Estimates for ideal, clean interfaces

formula; method; remark; work of separation [J/m²]
TiN(001) on RuO2(101) (rutile structure); estimated r2SCAN+rVV10; this method has passed no lab check, and failed one on pairs that react; 2.51
trigonal ZrS2 (0001) on cubic AlP (111)A; estimated r2SCAN+rVV10; -; 0.38
R-3 Ba2BiSbO6(10-11) on I41/amd ThSiO4(110); estimated r2SCAN+rVV10; -; 1.28
Fm-3m YPo(100) on Fd-3m ScNi2(100); estimated r2SCAN+rVV10; -; 1.81
P4/nmm TaMoN(001) on Pnma NaMgF3(101); estimated r2SCAN+rVV10; this method failed a lab check: work of separation; 0.78
L12 PaIr3 (111) on hexagonal WSe2 (0001); estimated r2SCAN+rVV10; this method failed a lab check: work of separation; 1.24
trigonal Co2AlSi2 (0001) on α-Ti3SiC2 (0001); estimated r2SCAN+rVV10; -; 4.33
orthorhombic TiGe2 (010) on inverse perovskite Ti3InN (100); estimated r2SCAN+rVV10; -; 3.05
cubic ZrIr3 (111) on cubic LaMg (110); estimated r2SCAN+rVV10; -; 3.4
P-62m TaN(10-11) on P4/nmm SnO(001); estimated r2SCAN+rVV10; this method failed a lab check: work of separation; 0.92
P42/mnm GeO2(100) on P21/c La2SiO5(010); estimated r2SCAN+rVV10; -; 0.95
cubic Ni3Ge (111) on cubic SrCl2 (111); estimated r2SCAN+rVV10; this method failed a lab check: work of separation; 0.55
Zn(0001) on Cu2O(111) (cuprite structure); estimated r2SCAN+rVV10; this method failed a lab check: a work of adhesion's change between two substrates; 1.3
fcc Cu (100) on monoclinic YTaO4 (001); estimated r2SCAN+rVV10; this method failed a lab check: work of separation; 0.92
tetragonal V3B2 (110) on tetragonal BaHfN2 (001); estimated r2SCAN+rVV10; this method failed a lab check: work of separation; 1.84
Ir (001) on brookite-type TiO2 (001); estimated r2SCAN+rVV10; this method failed a lab check: a work of adhesion's change between two substrates; 1.41